Surrogate-model predictions

## α-quartz SiO2, nearest-neighbor pair of a Sn atom occupying a Si site and Sn substituting for Si
ML-estimated HSE06 results
binding energy (positive if they attract) (Sn_Si(0) + Sn_Si(0) → Sn_Si–Sn_Si(0)): -0.15 eV

## GaAs, interstitial S atom [+2], zinc-blende
surrogate r2SCAN results
migration barrier: 1.25 eV

## 4H-SiC, nearest-neighbour configuration of N at a site normally held by Si and In occupying one Si site
surrogate HSE06 results
reaction energy gain for In_Si(-1) + N_Si(-1) → In_Si–N_Si(-2): 0.08 eV

## wurtzite BeO (P63mc), complex of an empty Be lattice site and the Cl_O substitutional defect at nearest-neighbour separation
surrogate HSE06 results
remark: shallow levels aren't counted
location of ε(+3/+1) above the valence band edge: 0.52 eV

## hafnon (HfSiO4), nearest-neighbour pair of an extra K atom between lattice sites and the Si vacancy
ML-predicted HSE06 results
binding energy in the neutral charge state: 7.57 eV

## wurtzite AlN, Sc_Al-Fe_i complex
ML-estimated HSE06 results
complex binding energy for total charge +1: 0.26 eV

## wurtzite ZnO (P63mc), Be_i interstitial beside a vacancy on the Zn site
ML-HSE06 results
remark: shallow levels aren't counted
thermodynamic +1/0 level above the valence band: 0.16 eV

## α-Al2O3, nearest-neighbor pair of magnesium at an aluminum site and bromine at an oxygen site
ML-predicted HSE06 results
binding energy (positive if they attract) (between neutral defects): 7.9 eV

## beta-Si3N4 (P63/m), In_Si substitutional defect next to substitutional Zr on the Si site
ML-HSE06 results
charge-conserving binding energy for In_Si(-1) + Zr_Si(0) → In_Si–Zr_Si(-1): -0.08 eV

## Cu2O (Pn-3m), 1NN complex of the H_i defect with Cd at a site normally held by Cu
ML-predicted HSE06 results
remark: shallow levels aren't counted
transition level for +2/+1 relative to the VBM: 0.11 eV

## wurtzite GaN, complex of a C atom occupying a N site and F replacing a N atom
ML-estimated HSE06 results
remark: shallow levels aren't counted
(+1/-1) level measured from the valence band maximum: 3.03 eV

## diamond, Si_C-Cu_i pair
surrogate HSE06 results
remark: shallow levels aren't counted
transition level below conduction band (+1/0): 1.95 eV

## bulk 2H-WSe2, Cl on the Se site next to an extra, interstitial Li atom
ML-HSE06 results
remark: shallow levels aren't counted
ε(+2/+1) referenced to the valence band edge: 0.91 eV

## zinc-blende InP, Si_In substitutional defect directly beside N occupying one P site
ML-predicted HSE06 results
binding energy (positive if they attract) (N_P(0) + Si_In(+1) → N_P–Si_In(+1)): -0.09 eV

## zinc-blende SiGe, In on Si's site next to interstitial Cu, an ordered alloy
surrogate HSE06 results
binding energy (positive if they attract) (between neutral defects): 1.54 eV

## β-Ga2O3, single H interstitial paired with the Mo_Ga substitutional defect at nearest-neighbour distance
surrogate HSE06 results
complex binding energy for total charge +3: -0.72 eV

## baddeleyite-type HfO2, 1NN complex of a single N interstitial with the N_i defect
ML-HSE06 results
remark: shallow levels aren't counted
location of ε(0/-2) above the valence band edge: 3.18 eV

## hexagonal La2O3, Si_O-N_i complex
ML-estimated HSE06 results
binding energy in the neutral charge state: 1.97 eV

## cubic Sc2O3, nearest-neighbor pair of F in place of one O atom and substitutional Cl on the O sublattice
ML-HSE06 results
binding energy of the neutral pair: 0.61 eV

## α-Ge, K at a Ge site paired with substitutional Te on the Ge sublattice
ML-HSE06 results
neutral-state association energy: 2.41 eV

## MoS2 (P63/mmc), +1 state of Pt interstitial, bulk 2H
ML-predicted r2SCAN results
migration barrier: 0.9 eV

## HfZrO4 (Pc), iron replacing a zirconium atom paired with selenium in place of one oxygen atom, an ordered alloy
ML-predicted HSE06 results
remark: shallow levels aren't counted
transition level above valence band (-3/-4): 5.44 eV

## tetragonal SrTiO3, Nb on the Sr site paired with Si on the Ti site
estimated HSE06 results
remark: shallow levels aren't counted
+3/+2 level relative to the VBM: 2.4 eV

## zinc-blende GaP, 1NN complex of Ag on the Ga sublattice with substitutional Y on the Ga site
surrogate HSE06 results
binding energy (positive if they attract) (Fermi level at the conduction band's bottom): 0.04 eV

## diamond cubic Si (Fd-3m), Na at an interstitial site in the first coordination shell of an interstitial Cl atom
ML-HSE06 results
energy lowering upon pairing, Cl_i(0) + Na_i(+1) → Cl_i–Na_i(+1): 0.31 eV

## GeO2, Pd in interstitial configuration with charge 0, rutile
ML-estimated r2SCAN results
migration enthalpy: 0.43 eV

## zinc-blende GaSb, Mn occupying one Ga site and the C-on-Sb substitution on neighbouring sites
ML-estimated HSE06 results
remark: shallow levels aren't counted
ε(-1/-2) above the valence band maximum: 0.4 eV

## rutile SnO2, complex of Si in place of one Sn atom and a Si_Sn substitution
ML-estimated HSE06 results
binding energy for all-neutral constituents: 0.27 eV

## rhombohedral LaAlO3, Ga_La-Ge_La complex
estimated HSE06 results
remark: shallow levels aren't counted
+1/-1 charge-state transition energy above the VBM: 3.53 eV

## ZrSiO4 (I41/amd), Ca on Zr's site next to Lu on Si's site
surrogate HSE06 results
remark: shallow levels aren't counted
+1/0 level, VBM-referenced: 0.59 eV

## α-SnO (P4/nmm), empty O lattice site and one Nb atom in place of a host Sn atom side by side
estimated HSE06 results
defect-pair binding energy for Nb_Sn(+1) + v_O(0) → Nb_Sn–v_O(+1): 0.05 eV

## bixbyite In2O3 (Ia-3), Ga in place of one O atom next to Ti replacing an In atom
ML-estimated HSE06 results
binding energy (positive if they attract) (Fermi level at the conduction band's bottom): 1.02 eV